# A fitted model's guesses (not simulated directly)

Q: What does ML-r2SCAN+rVV10 give for glassy HfO₂-ZnO-WO₃ (molar ratio 42:37:21) (remark: a learned potential made the glass)?
A: The modulus of elasticity in tension is 92 GPa.